Estimates for ideal, clean interfaces

[estimated r2SCAN+rVV10] rhombohedral NiTiO3(0001)/hexagonal CdS(0001)B interface: work of separation per unit area = 1.45 J/m^2
[estimated r2SCAN+rVV10] cubic KCl(110)/monoclinic Cu2SiS3(010) interface: work of separation per unit area = 0.28 J/m^2
[estimated r2SCAN+rVV10] Os(0001)/Cu2O(111) (cuprite structure) interface (remark: this method failed a lab check: a work of adhesion's change between two substrates): interface separation energy = 2.73 J/m^2
[estimated r2SCAN+rVV10] cubic AgBr(111)/rhombohedral Sr2NBr(10-11) interface: work of separation per unit area = 1.24 J/m^2
[estimated r2SCAN+rVV10] Hf(0001) on N-ended Ta2N(11−21) (ε-Fe2N structure) (remark: this method has passed no lab check, and failed one on pairs that react): interface separation energy = 4.47 J/m^2
[estimated r2SCAN+rVV10] cubic FeNi3(110)/hexagonal ThNi2(0001) interface: work of separation per unit area = 4.92 J/m^2
[estimated r2SCAN+rVV10] hexagonal Ru(10-10)/hexagonal Ti(10-10) interface: work of separation per unit area = 5.98 J/m^2
[estimated r2SCAN+rVV10] cubic PrMg2(110)/tetragonal CuGaS2(110) interface (remark: this method failed a lab check: work of separation): work of separation per unit area = 1.96 J/m^2
[estimated r2SCAN+rVV10] tetragonal Ir3Si(101)/trigonal SrSb2O6(11-20) interface (remark: this method failed a lab check: work of separation): work of separation per unit area = 2.34 J/m^2
[estimated r2SCAN+rVV10] cubic GaN(110)/cubic Cu3TaS4(110) interface: work of separation per unit area = 0.98 J/m^2
[estimated r2SCAN+rVV10] rhombohedral Bi4Se3(0001)/hexagonal WSe2(0001) interface (remark: this method failed a lab check: work of separation): work of separation per unit area = 0.33 J/m^2
[estimated r2SCAN+rVV10] cubic NdTe(100)/cubic YbIn(110) interface: work of separation per unit area = 1.08 J/m^2
[estimated r2SCAN+rVV10] cubic Pd3Sn(100)/trigonal La2O3(0001) interface (remark: this method failed a lab check: work of separation): work of separation per unit area = 1.14 J/m^2
[estimated r2SCAN+rVV10] tetragonal OsAl2(110)/cubic Ge(100) interface: work of separation per unit area = 2.53 J/m^2
[estimated r2SCAN+rVV10] W(100) (Im-3m)/cubic Cu3Au(111) interface: work of separation per unit area = 3.95 J/m^2
[estimated r2SCAN+rVV10] Fm-3m Ni(111) on Fm-3m NbN(100): work of separation per unit area = 2.97 J/m^2